Estimated by a model fitted to DFT

{"compound": "Fm-3m Ir(110) on I4/m CsAgO(110)", "method": "ML-r2SCAN+rVV10", "remark": "this method failed a lab check: work of separation", "ideal work of separation (W_sep) [J/m^2]": 1.1}
{"compound": "hexagonal BaAg₅(101̄0)/hexagonal BaAgP(101̄0)", "method": "ML-r2SCAN+rVV10", "remark": "this method failed a lab check: work of separation", "ideal work of separation (W_sep) [J/m^2]": 0.93}
{"compound": "Ru(0001) on LiGaO2(010) (β-NaFeO2 structure)", "method": "ML-r2SCAN+rVV10", "remark": "this method failed a lab check: a work of adhesion's change between two substrates", "separation work [J/m^2]": 1.8}
{"compound": "hexagonal NbB₂(0001)/rhombohedral NiS(112̄0)", "method": "ML-r2SCAN+rVV10", "ideal work of separation (W_sep) [J/m^2]": 3.85}
{"compound": "cubic PtAl(100)/orthorhombic GeAsSe(001)", "method": "ML-r2SCAN+rVV10", "remark": "this method failed a lab check: work of separation", "ideal work of separation (W_sep) [J/m^2]": 0.91}
{"compound": "orthorhombic Pd₂B(101)/cubic ZnS(110)", "method": "ML-r2SCAN+rVV10", "remark": "this method failed a lab check: work of separation", "ideal work of separation (W_sep) [J/m^2]": 1.08}
{"compound": "Pm-3m MgAu(110) on P63/mmc ZrNi3(0001)", "method": "ML-r2SCAN+rVV10", "ideal work of separation (W_sep) [J/m^2]": 2.9}
{"compound": "Fd-3m LaPt2(111) on R-3 In6WO12(0001)", "method": "ML-r2SCAN+rVV10", "remark": "this method failed a lab check: work of separation", "ideal work of separation (W_sep) [J/m^2]": 2.03}
{"compound": "orthorhombic Ti₉Se₂(100)/D03 LaMg₃(110)", "method": "ML-r2SCAN+rVV10", "ideal work of separation (W_sep) [J/m^2]": 2.34}
{"compound": "body-centered tetragonal In(110)/tetragonal Zr₉S₂(001)", "method": "ML-r2SCAN+rVV10", "ideal work of separation (W_sep) [J/m^2]": 2.76}
{"compound": "Sr(001) deposited on rock salt-structured TiC(110)", "method": "ML-r2SCAN+rVV10", "remark": "this method has passed no lab check, and failed one on pairs that react", "separation work [J/m^2]": 2.21}
{"compound": "perovskite NdScO₃(101)/rock-salt NdN(100)", "method": "ML-r2SCAN+rVV10", "ideal work of separation (W_sep) [J/m^2]": 1.42}
{"compound": "R-3m Pt3Te4(0001) on P63/mmc Re(10-11)", "method": "ML-r2SCAN+rVV10", "ideal work of separation (W_sep) [J/m^2]": 2.26}
{"compound": "Pm-3m CoAl(110) on F-43m InP(111)B", "method": "ML-r2SCAN+rVV10", "remark": "this method failed a lab check: work of separation", "ideal work of separation (W_sep) [J/m^2]": 2.31}
{"compound": "antiperovskite Ti₃InN(111)/trigonal Mg₄Ta₂O₉(0001)", "method": "ML-r2SCAN+rVV10", "remark": "this method failed a lab check: work of separation", "ideal work of separation (W_sep) [J/m^2]": 1.24}
{"compound": "antiperovskite Ti₃AlN(100)/rhombohedral RbYS₂(0001)", "method": "ML-r2SCAN+rVV10", "remark": "this method failed a lab check: work of separation", "ideal work of separation (W_sep) [J/m^2]": 0.26}
{"compound": "hexagonal Co(0001)/TaN(112̄0) [P6̄2m]", "method": "ML-r2SCAN+rVV10", "ideal work of separation (W_sep) [J/m^2]": 2.98}
{"compound": "cubic Cu₃Au(111)/cubic Li₃Sb(111)", "method": "ML-r2SCAN+rVV10", "remark": "this method failed a lab check: work of separation", "ideal work of separation (W_sep) [J/m^2]": 1.27}
{"compound": "CsCl-type TmTl(110)/orthorhombic LiB₃O₅(100)", "method": "ML-r2SCAN+rVV10", "remark": "this method failed a lab check: work of separation", "ideal work of separation (W_sep) [J/m^2]": 1.24}
{"compound": "monoclinic HfSe₃(001)/rhombohedral LaAlO₃(011̄2)", "method": "ML-r2SCAN+rVV10", "ideal work of separation (W_sep) [J/m^2]": 0.41}
{"compound": "Pm-3m MgAu(100) on P63/mmc Mg(10-11)", "method": "ML-r2SCAN+rVV10", "ideal work of separation (W_sep) [J/m^2]": 2.18}
{"compound": "trirutile MgSb₂O₆(101)/monoclinic AlWO₄(201̄)", "method": "ML-r2SCAN+rVV10", "ideal work of separation (W_sep) [J/m^2]": 0.57}
{"compound": "orthorhombic Ba₂ZnSb₂(110)/orthorhombic La₃TaO₇(110)", "method": "ML-r2SCAN+rVV10", "ideal work of separation (W_sep) [J/m^2]": 1.14}
{"compound": "hexagonal Nb₂GaC(101̄0)/cubic Yb(110)", "method": "ML-r2SCAN+rVV10", "ideal work of separation (W_sep) [J/m^2]": 1.77}